Estimated by a model fitted to DFT

According to surrogate HSE06, F on C's site next to interstitial C in 4H-SiC in P63mc (remark: shallow levels aren't counted) has an ε(2+/+) − E_v of 0.13 eV.
According to ML-predicted HSE06, a Ta_Zr-Zr_Hf pair in ZrHfO4 in Pc, #7 (an ordered alloy) (remark: shallow levels aren't counted) has an ε(3-/4-) − E_v of 5.49 eV.
According to estimated HSE06, a Na_Al-Sb_Al pair in wurtzite AlN (remark: shallow levels aren't counted) has an ε(0/2-) − E_v of 4.5 eV.
According to ML-estimated HSE06, Mg on Si's site next to N on Si's site in beta-Si3N4 in P63/m (remark: shallow levels aren't counted) has an ε(4-/5-) − E_v of 4.81 eV.
According to ML-HSE06, a N_O-Re_Hf pair in m-HfO2 (remark: shallow levels aren't counted) has an ε(8+/7+) − E_v of 0.15 eV.
At the estimated HSE06 level, Ge on Al's site next to Mo on Al's site in α-Al2O3 in R-3c (remark: shallow levels aren't counted) shows an ε(4+/3+) − E_v of 1.02 eV.
At the estimated HSE06 level, a Zn_Ge-Zn_Ge pair in diamond-cubic Ge in Fd-3m, #227 (remark: shallow levels aren't counted) shows an ε(3-/4-) − E_v of 0.7 eV.
According to ML-predicted HSE06, Ba on Zr's site next to interstitial Cr in monoclinic ZrO2 in P21/c (remark: shallow levels aren't counted) has an ε(3+/+) − E_v of 0.87 eV.
At the ML-estimated HSE06 level, a Cl_As-Cu_i pair in zinc-blende GaAs (remark: shallow levels aren't counted) shows an ε(+/-) − E_v of 1.28 eV.
At the ML-estimated HSE06 level, a Ti_Ga-Y_Ga pair in wurtzite GaN (remark: shallow levels aren't counted) shows an ε(+/0) − E_v of 2.89 eV.
At the surrogate HSE06 level, a Nb_B-Sb_B pair in h-BN (remark: shallow levels aren't counted) shows an ε(+/0) − E_v of 2.78 eV.